- AlAs(110)/VPt3 interface: ML-r²SCAN with HSE06 band edges (remark: this method failed a lab check) n-type Schottky barrier 0.92 eV
- GaP(001)/TiAl3 interface: ML-r²SCAN with HSE06 band edges (remark: this method failed a lab check) n-type Schottky barrier 0.99 eV
- InAlP2(110)/CuTe interface: ML-r²SCAN with HSE06 band edges (remark: this method failed a lab check) n-type Schottky barrier 1.29 eV
- GaSb(001)/Ag3Sn interface: ML-r²SCAN with HSE06 band edges (remark: this method failed a lab check) n-type Schottky barrier 0.41 eV
- OsO2 on SiGe(110): ML-r²SCAN with HSE06 band edges (remark: this method failed a lab check) n-type Schottky barrier 0.58 eV
- InAlP2(001)/W5Si3 interface: ML-r²SCAN with HSE06 band edges (remark: this method failed a lab check) n-type Schottky barrier 1.09 eV
- AlN(0001)/NiSi interface: ML-r²SCAN with HSE06 band edges (remark: this method failed a lab check) n-type Schottky barrier 2.67 eV
- ZnTe(001)/VCoSi interface: ML-r²SCAN with HSE06 band edges (remark: this method failed a lab check) n-type Schottky barrier 1.46 eV
- CoGa on α-Ga2O3(0001): ML-r²SCAN with HSE06 band edges (remark: this method failed a lab check) n-type Schottky barrier 0.97 eV
- GaN(10-10)/Lu interface: ML-r²SCAN with HSE06 band edges (remark: this method failed a lab check) n-type Schottky barrier 0.67 eV
- β-Ga2O3(001)/NbB2 interface: ML-r²SCAN with HSE06 band edges (remark: this method failed a lab check) n-type Schottky barrier 0.35 eV
- α-Ga2O3(0001)/PdSi interface: ML-r²SCAN with HSE06 band edges (remark: this method failed a lab check) n-type Schottky barrier 0.65 eV
- β-Ga2O3(-201)/PtSn4 interface: ML-r²SCAN with HSE06 band edges (remark: this method failed a lab check) n-type Schottky barrier 0.63 eV
- O-terminated diamond(001)/NbB interface: ML-r²SCAN with HSE06 band edges (remark: this method failed a lab check) n-type Schottky barrier 3.48 eV
- β-Ga2O3(001)/VCoSi interface: ML-r²SCAN with HSE06 band edges (remark: this method failed a lab check) n-type Schottky barrier 0.26 eV